* junction between In0.3125Ga0.6875As0.5625Sb0.4375 and InAlP (In fraction 0.75) (substrate: GaAs(001)): ML-HSE06 with spin–orbit coupling (remark: this method failed a lab check) electron barrier from the first layer into the second 0.3 eV
* Y5Ga2Bi2 [Cmce], Bi and Ga on each other's sites, charge: 0: ML-r²SCAN+rVV10 energy to exchange two nearby atoms 1.1 eV
* Pt3InSn5 [C2/m]: ML-r²SCAN formation energy -0.4 eV per atom
* a-S-Ga-Se (46 at.% Ga and 3 at.% Se, balance S): ML-r²SCAN (remark: a learned potential made the glass) static dielectric constant 11
* Ca3BiN [Pm-3m], interstitial Bi, in the growth that favours it most: ML-r²SCAN with HSE06 band edges (remark: further charges may be stable) formation energy with Fermi level in mid gap 5.1 eV
* Hg2ZnTe3 [Cmc2_1], Te(Zn) center: ML-HSE (remark: further charges may be stable) transition level above valence band (+1/0) 0.2 eV
* Rb2NaYBr6 [I4_1/amd], (001) facet: ML-r²SCAN surface energy 0.2 J/m²
* InGaP2(001) contacted by Yb: ML-r²SCAN interface energy -2.7 J/m²